A fitted model's guesses (not first-principles results):

Calculations on LiMgRhH6 (space group P-43m) with ML-r2SCAN yield a bulk modulus of 59 GPa.